Surrogate-model predictions

ML-estimated r2SCAN+rVV10 gives a CuAu (101)/MoN (0001) (δ-MoN type) stack (remark: this method has passed no lab check, and failed one on pairs that react) an ideal work of separation of 2.14 J/m^2. ML-estimated r2SCAN+rVV10 predicts that PtS (101) grown on c-BN (100) has an ideal work of separation of 1.86 J/m^2. ML-estimated r2SCAN+rVV10 gives FeRh (100) grown on Cu2ZnGeS4 (001) (remark: this method failed a lab check: work of separation) an ideal work of separation of 2.62 J/m^2. ML-estimated r2SCAN+rVV10 gives P-6m2 ZrTe(10-10) on P63/mcm Sc5Si3(10-10) an ideal work of separation of 1.59 J/m^2. ML-estimated r2SCAN+rVV10 gives rhombohedral Al2O3 (01-12) grown on AgTaF6 (001) an ideal work of separation of 1.31 J/m^2. ML-estimated r2SCAN+rVV10 predicts that MoP (0001) grown on CaZrO3 (010) (remark: this method failed a lab check: work of separation) has an ideal work of separation of 2.3 J/m^2. ML-estimated r2SCAN+rVV10 gives a La (001)/Y2SiO5 (001) (X2 oxyorthosilicate type) stack (remark: this method failed a lab check: a work of adhesion's change between two substrates) an ideal work of separation of 1.38 J/m^2. ML-estimated r2SCAN+rVV10 predicts that Pd2B (101) grown on Al4C3 (0001) (remark: this method failed a lab check: work of separation) has an ideal work of separation of 1.61 J/m^2. ML-estimated r2SCAN+rVV10 gives MgAg (110) grown on hexagonal BN (0001) (remark: this method failed a lab check: work of separation) an ideal work of separation of 0.33 J/m^2. ML-estimated r2SCAN+rVV10 predicts that Pm-3m BaMoO3(100) on P6/mmm TaB2(10-12) has an ideal work of separation of 2.83 J/m^2. ML-estimated r2SCAN+rVV10 gives HfC (100) grown on Ti2C (100) an ideal work of separation of 2.44 J/m^2. ML-estimated r2SCAN+rVV10 gives ZrSiS (001) grown on Gd2Ti2O7 (100) (remark: this method failed a lab check: work of separation) an ideal work of separation of 1.12 J/m^2. ML-estimated r2SCAN+rVV10 gives LaRu2 (111) grown on TmOI (001) (remark: this method failed a lab check: work of separation) an ideal work of separation of 0.89 J/m^2. ML-estimated r2SCAN+rVV10 gives Gd3NbO7 (100) grown on ScTaO4 (110) an ideal work of separation of 2.11 J/m^2. ML-estimated r2SCAN+rVV10 predicts that Tl (10-11) grown on Ta5B6 (010) has an ideal work of separation of 1.75 J/m^2. ML-estimated r2SCAN+rVV10 predicts that LaGaO3 (001) grown on cubic HfO2 (110) has an ideal work of separation of 1.58 J/m^2. ML-estimated r2SCAN+rVV10 gives a Sc (0001)/Ti-ended Ti5Si3 (0001) (Mn5Si3 type) stack (remark: this method has passed no lab check, and failed one on pairs that react) an ideal work of separation of 2.85 J/m^2. ML-estimated r2SCAN+rVV10 gives YCo5 (0001) grown on LaNi2 (111) an ideal work of separation of 3.69 J/m^2. ML-estimated r2SCAN+rVV10 predicts that Tl (10-10) grown on SiS2 (110) (remark: this method failed a lab check: work of separation) has an ideal work of separation of 0.26 J/m^2. ML-estimated r2SCAN+rVV10 predicts that Th (111) grown on TaSb2 (10-1) has an ideal work of separation of 2.09 J/m^2. ML-estimated r2SCAN+rVV10 gives Ni3P (110) grown on HfH2 (101) an ideal work of separation of 2.89 J/m^2. ML-estimated r2SCAN+rVV10 predicts that InI (001) grown on KAuO2 (011) has an ideal work of separation of 0.42 J/m^2. ML-estimated r2SCAN+rVV10 gives a V (110)/CaWO4 (001) (scheelite type) stack (remark: this method failed a lab check: a work of adhesion's change between two substrates) an ideal work of separation of 2.21 J/m^2. ML-estimated r2SCAN+rVV10 gives I4/mmm SnF4(001) on P63/mmc CuScO2(11-22) an ideal work of separation of 1.25 J/m^2. ML-estimated r2SCAN+rVV10 predicts that P63/mmc C(0001) on P-62m CaAgAs(10-10) (remark: this method failed a lab check: work of separation) has an ideal work of separation of 0.47 J/m^2. ML-estimated r2SCAN+rVV10 gives Zr2Si (101) grown on MgPd (110) an ideal work of separation of 2.6 J/m^2. ML-estimated r2SCAN+rVV10 predicts that C2/m Hf2Te(001) on Cmcm HfSi2(001) has an ideal work of separation of 2.16 J/m^2. ML-estimated r2SCAN+rVV10 predicts that LaPb3 (111) grown on PdTe (0001) has an ideal work of separation of 1.85 J/m^2. ML-estimated r2SCAN+rVV10 predicts that TaN (10-11) (P-62m) grown on rhombohedral Ga2O3 (01-12) (remark: this method failed a lab check: work of separation) has an ideal work of separation of 2.29 J/m^2. ML-estimated r2SCAN+rVV10 gives Se (10-10) grown on monoclinic BiVO4 (11-1) an ideal work of separation of 0.32 J/m^2. ML-estimated r2SCAN+rVV10 gives ScAs (100) grown on Sb2S3 (100) (remark: this method failed a lab check: work of separation) an ideal work of separation of 0.52 J/m^2. ML-estimated r2SCAN+rVV10 gives WB2 (10-12) grown on InF3 (0001) (remark: this method failed a lab check: work of separation) an ideal work of separation of 1.2 J/m^2.